Estimated by a model fitted to DFT

Task: estimate the estimated HSE06 hybrid DFT result for a vanadium interstitial complexed with a germanium atom occupying an aluminum lattice site in 2H-aluminum nitride.
Answer: binding energy of the complex (energy released on pairing) for neutral pair from neutral constituents 1.8 eV

Task: estimate the surrogate HSE06 result for a nearest-neighbor pair of phosphorus replacing an oxygen atom and aluminum in place of one hafnium atom in Hf0.5Zr0.5O2 in hafnia's polar orthorhombic form, with Hf and Zr in alternate (001) planes.
Answer: reaction energy gain for Al_Hf(-1) + P_O(+1) → Al_Hf–P_O(0) 1.35 eV

Q: What does ML-estimated HSE06 give for a vacancy of Zn next to interstitial F in zinc-blende ZnSe?
A: The binding energy (attraction positive) for v_Zn(0) + F_i(-1) → v_Zn–F_i(-1) is 0.82 eV.

Task: estimate the ML-estimated HSE06 result for Pd on Si's site next to a vacancy of Si in 4H-SiC.
Answer: binding energy (positive if they attract) (Fermi level at the conduction band's bottom) -1.27 eV